# Learned estimates of DFT results (not first-principles results)

cubic ordered LaIn₀.₁₂₅Ga₀.₈₇₅O₃ (Pm3̄m); ML-DFT (r2SCAN); spacing of the two lowest CBs 0.06 eV
CaCuO (P-3m1); ML-DFT (r2SCAN); Fermi-level density of states 0.131 per eV per atom